{"formula": "Ni(001) on top of LaGaO3(010)", "xc": "ML-r²SCAN+rVV10 with HSE06 band edges", "n-type barrier height [eV]": 2.78}
{"formula": "Mo(110) on top of TeO2(101)", "xc": "ML-r²SCAN+rVV10 with HSE06 band edges", "n-type barrier height [eV]": 1.77}
{"formula": "Sr(001) on top of Mg-terminated KMgF3(001)", "xc": "ML-r²SCAN+rVV10 with HSE06 band edges", "n-type barrier height [eV]": 1.84}
{"formula": "Bi(0001) on top of MgF2(101)", "xc": "ML-r²SCAN+rVV10 with HSE06 band edges", "n-type barrier height [eV]": 3.06}
{"formula": "K(110) on top of PbWO4(101)", "xc": "ML-r²SCAN+rVV10 with HSE06 band edges", "n-type barrier height [eV]": 0.59}
{"formula": "Cu(001) on top of KBr(001)", "xc": "ML-r²SCAN+rVV10 with HSE06 band edges", "n-type barrier height [eV]": 2.13}
{"formula": "CuPd(110) on Li3PO4(010) (lithiophosphate structure)", "xc": "ML-r²SCAN+rVV10 with HSE06 band edges", "n-type barrier height [eV]": 4.63}
{"formula": "Ta(110) on top of Si2N2O(110)", "xc": "ML-r²SCAN+rVV10 with HSE06 band edges", "n-type barrier height [eV]": 3.62}
{"formula": "Mo(110) on TiO2-ended SrTiO3(001) (cubic perovskite structure)", "xc": "ML-r²SCAN+rVV10 with HSE06 band edges", "n-type barrier height [eV]": 0.12}
{"formula": "Sb(0001) on top of TeO2(101)", "xc": "ML-r²SCAN+rVV10 with HSE06 band edges", "n-type barrier height [eV]": 1.66}
{"formula": "W(110) on top of corundum-structured In2O3(01−12)", "xc": "ML-r²SCAN+rVV10 with HSE06 band edges", "n-type barrier height [eV]": -0.62}
{"formula": "Co(0001) on top of MgAl2O4(001)", "xc": "ML-r²SCAN+rVV10 with HSE06 band edges", "n-type barrier height [eV]": 3.30}
{"formula": "CuPd(110) on top of BiOCl(001)", "xc": "ML-r²SCAN+rVV10 with HSE06 band edges", "n-type barrier height [eV]": 0.02}
{"formula": "Pd(111) on CaTiO3(100) (orthorhombic perovskite structure)", "xc": "ML-r²SCAN+rVV10 with HSE06 band edges", "n-type barrier height [eV]": 0.63}
{"formula": "Cu3Au(111) on top of AlN(11−20)", "xc": "ML-r²SCAN+rVV10 with HSE06 band edges", "n-type barrier height [eV]": 3.10}
{"formula": "Nb(110) on top of MgTiO3(0001)", "xc": "ML-r²SCAN+rVV10 with HSE06 band edges", "n-type barrier height [eV]": 0.50}
{"formula": "Cu(111) on Ta3N5(011) (pseudobrookite structure)", "xc": "ML-r²SCAN+rVV10 with HSE06 band edges", "n-type barrier height [eV]": 0.10}
{"formula": "Sb(0001) on top of SrO-terminated SrTiO3(001)", "xc": "ML-r²SCAN+rVV10 with HSE06 band edges", "n-type barrier height [eV]": 2.34}
{"formula": "Ti(0001) on top of rutile-structured TiO2(101)", "xc": "ML-r²SCAN+rVV10 with HSE06 band edges", "n-type barrier height [eV]": 0.38}
{"formula": "CoAl(110) on top of Li2O(111)", "xc": "ML-r²SCAN+rVV10 with HSE06 band edges", "n-type barrier height [eV]": 5.33}
{"formula": "Sr(111) on top of MgAl2O4(001)", "xc": "ML-r²SCAN+rVV10 with HSE06 band edges", "n-type barrier height [eV]": 1.58}
{"formula": "TiAl(101) on top of AlPO4(10−12)", "xc": "ML-r²SCAN+rVV10 with HSE06 band edges", "n-type barrier height [eV]": 2.55}
{"formula": "CuPd(110) on ThO2(111) (fluorite structure)", "xc": "ML-r²SCAN+rVV10 with HSE06 band edges", "n-type barrier height [eV]": 2.87}
{"formula": "Sr(111) on top of PbWO4(101)", "xc": "ML-r²SCAN+rVV10 with HSE06 band edges", "n-type barrier height [eV]": 0.74}